Rough figures, taken from calculations and perturbed at random

Task: estimate the approximate HSE06 result for the P_N-F_i complex in wurtzite GaN (remark: F_i can rearrange into a lower defect).
Answer: binding energy (positive if they attract) (Fermi level at the valence band's top) 3.15 eV

Q: What does approximate HSE06 give for As on Si's site next to As on Si's site in diamond cubic Si?
A: The stabilization energy of the pair in As_Si(+1) + As_Si(+1) + 2 e⁻ → As_Si–As_Si(0) is 0.29 eV.

Task: estimate the approximate HSE06 result for C on the O sublattice directly beside substitutional W on the Hf site in monoclinic HfO2 (remark: C_O–W_Hf can rearrange into a lower defect).
Answer: fixed-charge binding energy (q = -1) 1.89 eV

Task: estimate the approximate HSE06 result for the Ga_Hf-Ti_Hf complex in HfZrO4 (Pc) (an ordered alloy).
Answer: neutral binding energy 0.09 eV

Task: estimate the approximate HSE06 result for the nearest-neighbour pair of Be substituting for C and a vacant C site in diamond.
Answer: complex binding energy, Be_C(-1) + v_C(0) → Be_C–v_C(-1) 4.49 eV

Q: What does approximate HSE06 give for Li on the Al sublattice as a nearest neighbour of S on the N sublattice in wurtzite AlN?
A: The complex binding energy, Li_Al(+1) + S_N(+1) → Li_Al–S_N(+2) is 1.18 eV.

Task: estimate the approximate HSE06 result for substitutional Y on the Al site adjacent to substitutional Zr on the Al site in sapphire (Al2O3).
Answer: pair binding energy (Y_Al(0) + Zr_Al(-1) → Y_Al–Zr_Al(-1)) 0.82 eV

Q: What does approximate HSE06 give for Ge on Si's site next to interstitial H in 4H-SiC?
A: The binding energy associated with Ge_Si(0) + H_i(+1) → Ge_Si–H_i(+1) is -0.08 eV.

Q: What does approximate HSE06 give for a H_i interstitial beside Sc substituting for Zr in monoclinic ZrO2 (P21/c)?
A: The complex binding energy for total charge +1 is 0.64 eV.